an ML model of a learned potential gives non-crystalline Si0.51Al0.31Y0.18O1.388N0.245 a mass density (ρ) of 3.13 g/cm3.
an ML model of a learned potential gives non-crystalline Si16As17Te28Se39 a mass density (ρ) of 4.15 g/cm3.